Output of a DFT surrogate (not calculations):

ML-r2SCAN with HSE06 band edges gives the Ni₂In/AlSb(001) contact (remark: this method failed a lab check) an n-type Schottky barrier height of 0.9 eV.
ML-DFT (r2SCAN) gives MgSc5Ni3Ge4Pd (I4/mmm) a room-temperature resistivity of 51 micro-ohm cm.
ML-DD-RSH-CAM gives Se_N in Ti₃O₃N₂ (Cm) (remark: further charges may be stable) a (0/+1) defect level above the top of the valence band of 3.2 eV.
ML-r2SCAN+rVV10 predicts that amorphous germanium-arsenic-selenium (54 at.% Ge, 16 at.% As and 30 at.% Se) (remark: a learned potential made the glass) has a Young's modulus (Y) of 44 GPa.
ML-r2SCAN+rVV10 gives the (111) facet of BiCa₃Sb (Pmmn) an ionization potential (IP) of 3.4 eV.
ML-RPBE gives the (001) facet of Pd₃Ag₃GaO₈ (P2/m) a ΔE_ads(CH₃) at the RPBE level of 0.5 eV.
ML-HSE06 with spin–orbit coupling predicts that the junction between In₀.₆₂₅Al₀.₃₇₅As and Hg₀.₂₅Mg₀.₇₅S₀.₇₅Te₀.₂₅ on a (001) GaAs substrate (remark: this method failed a lab check) has a valence-band offset (first layer minus the second layer) of 0.8 eV.
ML-r2SCAN+rVV10 predicts that Pnma MoO3(100) on P63mc InN(10-10) (remark: this method failed a lab check) has an interfacial work of separation of 0.6 J/m².